Machine-learning estimates for possibly hypothetical materials (not first-principles results).

When non-crystalline Al0.31Y0.27Lu0.27Ti0.15Ox is calculated with ML-r2SCAN+rVV10 (remark: a learned potential made the glass), the mean number of nearest neighbours around a cation is 5.65.
When non-crystalline aluminum silicon yttrium oxynitride (Al0.7Si0.21Y0.09O0.786N0.546) is calculated with ML-r2SCAN+rVV10 (remark: a learned potential made the glass), the mean number of nearest neighbours around a cation is 4.41.
When non-crystalline ScAlOx (Sc:Al = 66:34) is calculated with ML-r2SCAN+rVV10 (remark: a learned potential made the glass), the mean number of nearest neighbours around a cation is 5.44.
When amorphous Si76Zr18Mo6 oxynitride with 46% N is calculated with ML-r2SCAN+rVV10 (remark: a learned potential made the glass), the mean number of nearest neighbours around a cation is 4.39.
We ran ML-r2SCAN+rVV10 on amorphous Nb57Sn30Ga13 oxide (remark: a learned potential made the glass) and found that its mean number of nearest neighbours around a cation is 5.52.
We ran ML-r2SCAN+rVV10 on amorphous Si80Sb11Mg9 oxide (remark: a learned potential made the glass) and found that its mean number of nearest neighbours around a cation is 4.12.
We ran ML-r2SCAN+rVV10 on amorphous Ge57Fe22Zr21 oxide (remark: a learned potential made the glass) and found that its mean number of nearest neighbours around a cation is 4.79.
When non-crystalline B0.66Hf0.34Ox is calculated with ML-r2SCAN+rVV10 (remark: a learned potential made the glass), the mean number of nearest neighbours around a cation is 4.28.
When amorphous Ta68Al25Bi7 oxide is calculated with ML-r2SCAN+rVV10 (remark: a learned potential made the glass), the mean number of nearest neighbours around a cation is 5.33.
When non-crystalline Al0.35Zr0.33Ta0.21Nb0.11Ox is calculated with ML-r2SCAN+rVV10 (remark: a learned potential made the glass), the mean number of nearest neighbours around a cation is 5.63.
When non-crystalline Ta0.57Pb0.34Ge0.09Ox is calculated with ML-r2SCAN+rVV10 (remark: a learned potential made the glass), the mean number of nearest neighbours around a cation is 5.57.
We ran ML-r2SCAN+rVV10 on non-crystalline Zn0.34W0.29Zr0.19Al0.18Ox (remark: a learned potential made the glass) and found that its mean number of nearest neighbours around a cation is 4.98.
We ran ML-r2SCAN+rVV10 on non-crystalline Si0.42K0.35P0.15Ba0.08Ox (remark: a learned potential made the glass) and found that its mean number of nearest neighbours around a cation is 5.20.
When non-crystalline InSiOx (In:Si = 96:4) is calculated with ML-r2SCAN+rVV10 (remark: a learned potential made the glass), the mean number of nearest neighbours around a cation is 5.55.
When amorphous Hf70Al20P10 oxide is calculated with ML-r2SCAN+rVV10 (remark: a learned potential made the glass), the mean number of nearest neighbours around a cation is 5.80.
When amorphous Si66Ge23In11 oxide is calculated with ML-r2SCAN+rVV10 (remark: a learned potential made the glass), the mean number of nearest neighbours around a cation is 4.12.
We ran ML-r2SCAN+rVV10 on non-crystalline Si0.65Ge0.22B0.13Ox (remark: a learned potential made the glass) and found that its mean number of nearest neighbours around a cation is 3.87.
When non-crystalline BiAlOx (Bi:Al = 55:45) is calculated with ML-r2SCAN+rVV10 (remark: a learned potential made the glass), the mean number of nearest neighbours around a cation is 4.76.
We ran ML-r2SCAN+rVV10 on amorphous B76Mo21Bi3 oxide (remark: a learned potential made the glass) and found that its mean number of nearest neighbours around a cation is 3.77.
When non-crystalline Hf0.58Al0.42Ox is calculated with ML-r2SCAN+rVV10 (remark: a learned potential made the glass), the mean number of nearest neighbours around a cation is 5.70.
We ran ML-r2SCAN+rVV10 on amorphous Al44Fe30Lu16Co10 oxide (remark: a learned potential made the glass) and found that its mean number of nearest neighbours around a cation is 4.96.
When amorphous Hf46Al29Mg25 oxynitride with 50% N is calculated with ML-r2SCAN+rVV10 (remark: a learned potential made the glass), the mean number of nearest neighbours around a cation is 4.93.
When non-crystalline Ta0.58Zn0.42Ox is calculated with ML-r2SCAN+rVV10 (remark: a learned potential made the glass), the mean number of nearest neighbours around a cation is 5.19.
We ran ML-r2SCAN+rVV10 on amorphous Si52W24Na20Ti4 oxynitride with 20% N (remark: a learned potential made the glass) and found that its mean number of nearest neighbours around a cation is 4.56.
When non-crystalline silicon yttrium oxynitride (Si0.74Y0.26O1.117N0.502) is calculated with ML-r2SCAN+rVV10 (remark: a learned potential made the glass), the mean number of nearest neighbours around a cation is 4.60.
When amorphous As96La4 oxide is calculated with ML-r2SCAN+rVV10 (remark: a learned potential made the glass), the mean number of nearest neighbours around a cation is 4.43.
When non-crystalline La0.4Zr0.29Al0.24Si0.07Ox is calculated with ML-r2SCAN+rVV10 (remark: a learned potential made the glass), the mean number of nearest neighbours around a cation is 5.98.
We ran ML-r2SCAN+rVV10 on non-crystalline silicon tantalum oxynitride (Si0.6Ta0.4O0.838N0.908) (remark: a learned potential made the glass) and found that its mean number of nearest neighbours around a cation is 4.50.
We ran ML-r2SCAN+rVV10 on amorphous Hf58Si25Ti17 oxide (remark: a learned potential made the glass) and found that its mean number of nearest neighbours around a cation is 5.56.
We ran ML-r2SCAN+rVV10 on non-crystalline Te0.48Hf0.44Ga0.08Ox (remark: a learned potential made the glass) and found that its mean number of nearest neighbours around a cation is 5.03.
We ran ML-r2SCAN+rVV10 on non-crystalline Al0.36Y0.23Zr0.2Nb0.21Ox (remark: a learned potential made the glass) and found that its mean number of nearest neighbours around a cation is 5.76.
When non-crystalline bismuth boron oxynitride (Bi0.55B0.45O1.054N0.297) is calculated with ML-r2SCAN+rVV10 (remark: a learned potential made the glass), the mean number of nearest neighbours around a cation is 4.46.